# Learned estimates of DFT results (not calculations)

[ML-DFT (r2SCAN)] Sr3In2Bi [No. 62]: plasma frequency ω_p = 1.57 eV
[ML-r2SCAN+rVV10] amorphous SiO2–Al2O3–BaO (79.8 mol% SiO2, 12.4 mol% Al2O3, 7.9 mol% BaO) (remark: a learned potential made the glass): modulus of elasticity in tension = 67 GPa
[ML-r2SCAN+rVV10] Li4BeCl6 [No. 5]: isotope-pure κ_ph at T = 300 K, averaged over directions (BTE, r2SCAN) = 1.28 W/(m·K)
[ML-HSE06 with spin–orbit coupling] Cd0.75Mg0.25Te/Zn0.4375Cd0.5625Te on CdTe(001) (remark: this method failed a lab check): CBO (Zn0.4375Cd0.5625Te − Cd0.75Mg0.25Te) = -0.07 eV
[ML-DFT (r2SCAN)] Zn5Cd5Te2Se8 [No. 156]: estimated energy gap = 0.52 eV
[ML-r2SCAN with HSE06 band edges] strontium bismuth tantalum oxide [No. 36], substitutional La impurity at the Sr site, optimal growth conditions for forming the defect (remark: further charges may be stable): energy of defect formation with the Fermi level at the gap centre = -1.04 eV
[ML-HSE06 on a learned potential's paths] CaGeAs2 [No. 122], Ca vacancy migration, ion charge: 2, path: the easiest: barrier height for migration = 0.52 eV
[ML-hybrid DFT (HSE06)] SrTeO3·H2O [No. 14], substitutional I impurity at the Te site (remark: further charges may be stable): E(+/0) - E_VBM = 2.72 eV
[ML-r2SCAN, quasi-harmonic to first order] ZnBe2N2 [No. 164]: mean linear thermal expansion coefficient at 300 K from r2SCAN = 11.1 ×10⁻⁶ K⁻¹
[ML-r2SCAN on a learned potential's paths] SiPt3 [No. 221], Pt vacancy migration, path: the easiest: barrier height for migration = 1.41 eV
[ML-DFT (r2SCAN)] ScZrCoCu [No. 216], neutral Zr-site vacancy, Zr-rich growth conditions: ΔE_f = 2.44 eV
[ML-DFT (r2SCAN)] Ba5Ge2N6 [No. 12]: static k value = 28.1
[ML-DFT (r2SCAN)] Ba4Sn3O10 [No. 64]: estimated energy gap = 3.43 eV
[ML-r2SCAN+rVV10 with HSE06 band edges] Y3Ge5 (011) (Fdd2) contact on MnO (100) (Fm-3m) (remark: this method failed a lab check): n-SBH = 1.21 eV
[ML-r2SCAN+rVV10] C14H11RbO4 [No. 2]: G-modulus = 5.7 GPa
[ML-r2SCAN+rVV10] amorphous Ta2O5–HfO2–MgO–Nb2O5 (56 mol% Ta2O5, 24 mol% HfO2, 16 mol% MgO, 4 mol% Nb2O5) (remark: a learned potential made the glass): modulus of elasticity in tension = 100 GPa
[ML-r2SCAN+rVV10] Li2CdGeSe4 [I-42m]: hole effective mass = 0.92 m0
[ML-r2SCAN+rVV10] tin(IV) oxide (10-1) surface [No. 15]: surface formation energy = 1.07 J/m²
[ML-DFT (r2SCAN)] RbMgAsO4 [No. 33]: estimated energy gap = 4.52 eV
[ML-r2SCAN+rVV10] CsNa8Li3P4 [Cmcm] (remark: without LO-TO splitting): maximum zone-center phonon frequency (no LO-TO splitting) = 405 cm⁻¹
[ML-DFT (r2SCAN)] crystalline Tc3Al on amorphous SiO2 (remark: a learned potential made the glass): unrelaxed W_sep = 1.05 J/m²
[ML-HSE06 with spin–orbit coupling] In0.4375Ga0.5625As0.4375Sb0.5625/AlAs1−xSbx (x = 0.8125) on a (001) InAs substrate (remark: this method failed a lab check): CBO (AlAs0.1875Sb0.8125 − In0.4375Ga0.5625As0.4375Sb0.5625) = 0.83 eV
[ML-DFT (r2SCAN)] Mg3Al2P4 [No. 111]: static k value = 13.1
[ML-DFT (r2SCAN)] Nb3Ti/a-Al2O3 (remark: a learned potential made the glass): unrelaxed W_sep = 3.23 J/m²